According to ML-r2SCAN, In8ZnSi2 [C2/m] has a plasma frequency of 6.27 eV.

According to ML-r2SCAN, from the Fermi surface, Nd3CuAu2Al3 [P-62m] has a mean plasma frequency of 3.26 eV.

At the ML-r2SCAN level, Ba2ZnF7 [C2/c] shows a plasma frequency of 0.52 eV.

According to ML-r2SCAN, Pd5Zr [I4/m] has a plasma frequency of 4.12 eV.

At the ML-r2SCAN level, BaSr2MgZn [P4/mmm] shows a plasma frequency of 2.74 eV.

According to an ML model of the bands' velocities (r2SCAN, with PBEsol's spin-orbit correction), VCo5 [Cmmm] has a plasma energy in r2SCAN of 4.23 eV.

According to ML-r2SCAN, Sc2Ta3C4 [Pm] has a plasma frequency of 3.10 eV.

At the ML-r2SCAN level, Y2Mo2C3 [C2/m] shows a plasma frequency of 2.83 eV.

According to ML-r2SCAN, BaScPd2As2 [P-3m1] has a plasma frequency of 3.53 eV.

According to ML-r2SCAN, Li5Cu4P6 [Immm] has a plasma frequency of 3.40 eV.

According to ML-r2SCAN, Ti4MoC4N [P63/mmc] has a plasma frequency of 2.94 eV.

According to ML-r2SCAN, ZrMo [P21/m] has a plasma frequency of 4.57 eV.